BaLaGa (space group I4/mmm) by ML-DFT (PBEsol) -> shear modulus 13.2 GPa